Machine-learning estimates, not calculations

Ba2ZnSb2(011)/rhombohedral MoS2(0001) stack by estimated r2SCAN+rVV10 => work of separation 0.36 J/m²
Ca(111) deposited on LaScO3(100) by estimated r2SCAN+rVV10 (remark: this method failed a lab check: a work of adhesion's change between two substrates) => work of separation 1.27 J/m²
WSi2(101)/HfS2(0001) stack by estimated r2SCAN+rVV10 (remark: this method failed a lab check: work of separation) => work of separation 0.44 J/m²
Pnma NiSi(001) on I4/mcm CoSn2(101) by estimated r2SCAN+rVV10 => work of separation 2.02 J/m²
GeS(100)/Bi2O2Se(101) stack by estimated r2SCAN+rVV10 => work of separation 0.37 J/m²
Sr(10-11)/tetragonal BaTiO3(100) stack by estimated r2SCAN+rVV10 (remark: this method failed a lab check: work of separation) => work of separation 2.51 J/m²
Zr3Te(100)/CaGeN2(001) stack by estimated r2SCAN+rVV10 (remark: this method failed a lab check: work of separation) => work of separation 3.05 J/m²
WSi2(101)/YVO4(110) stack by estimated r2SCAN+rVV10 (remark: this method failed a lab check: work of separation) => work of separation 0.88 J/m²
R-3 MnTiO3(0001) on P63/mmc GaSe(0001) by estimated r2SCAN+rVV10 => work of separation 0.38 J/m²
TbMg(110)/TaN(10-11) (P-62m) stack by estimated r2SCAN+rVV10 => work of separation 2.72 J/m²
P4/nmm ZrSiS(001) on Fm-3m YP(100) by estimated r2SCAN+rVV10 => work of separation 0.58 J/m²
TaN(10-11) (P-6m2)/Zr3Al3C5(0001) stack by estimated r2SCAN+rVV10 => work of separation 2.99 J/m²
SrCaSi(001)/SrO(100) stack by estimated r2SCAN+rVV10 => work of separation 0.6 J/m²
PbF4(001)/AgCd2GaS4(100) stack by estimated r2SCAN+rVV10 => work of separation 0.57 J/m²
P42/mnm IrO2(110) on I4/mmm MoSi2(001) by estimated r2SCAN+rVV10 => work of separation 4.02 J/m²
IrO2(100)/AlB2-type YSi2(11-20) stack by estimated r2SCAN+rVV10 => work of separation 3.61 J/m²
NbGe2(10-10)/trigonal SiO2(01-11) stack by estimated r2SCAN+rVV10 (remark: this method failed a lab check: work of separation) => work of separation 1.63 J/m²
Hf(0001) deposited on diamond-type C(001) by estimated r2SCAN+rVV10 (remark: this method failed its lab check) => work of separation 4.61 J/m²
Ag(001) deposited on Mo2B(101) by estimated r2SCAN+rVV10 (remark: this method has passed no lab check, and failed one on pairs that react) => work of separation 2.81 J/m²
Fd-3m NdMg2(110) on P-43n Ag3PO4(110) by estimated r2SCAN+rVV10 (remark: this method failed a lab check: work of separation) => work of separation 3.34 J/m²
Ru2B3(10-12)/PbZrO3(011) stack by estimated r2SCAN+rVV10 (remark: this method failed a lab check: work of separation) => work of separation 1.79 J/m²
Bi2Ir2O7(100)/YZn(110) stack by estimated r2SCAN+rVV10 => work of separation 4.34 J/m²
Hf2Si(001)/BP(100) stack by estimated r2SCAN+rVV10 (remark: this method failed a lab check: work of separation) => work of separation 4.96 J/m²
Pt2Ge(10-10)/ScAlCO(01-12) stack by estimated r2SCAN+rVV10 (remark: this method failed a lab check: work of separation) => work of separation 2.21 J/m²
P63/mmc Tc(0001) on P-3m1 PtSe2(0001) by estimated r2SCAN+rVV10 => work of separation 1.88 J/m²
Zr2Si(211)/In(101) stack by estimated r2SCAN+rVV10 => work of separation 2.25 J/m²
Pm-3m Ni3Ge(110) on R-3c InF3(0001) by estimated r2SCAN+rVV10 (remark: this method failed a lab check: work of separation) => work of separation 1.32 J/m²
TlInTe2(110)/SrF2(110) stack by estimated r2SCAN+rVV10 => work of separation 0.38 J/m²
CaP(10-10)/Ge(100) stack by estimated r2SCAN+rVV10 => work of separation 1.62 J/m²
I4122 CdAs2(100) on R-3m SmSI(0001) by estimated r2SCAN+rVV10 => work of separation 0.41 J/m²
Pt5Se4(001)/In(101) stack by estimated r2SCAN+rVV10 => work of separation 1.34 J/m²
YZn(110)/Na3As(0001) stack by estimated r2SCAN+rVV10 (remark: this method failed a lab check: work of separation) => work of separation 0.78 J/m²